Surrogate-model predictions

## Hf0.5Zr0.5O2 in hafnia's polar orthorhombic form, with Hf and Zr in alternate (001) planes, Al substituting for Hf next to an In_Hf substitution
estimated HSE06 results
remark: shallow levels aren't counted
0/-2 ionization level above the VBM: 1.48 eV

## zinc-blende InP, zinc replacing an indium atom beside copper in place of one indium atom
estimated HSE06 results
Fermi-level-dependent binding energy at the valence band's top: 0.33 eV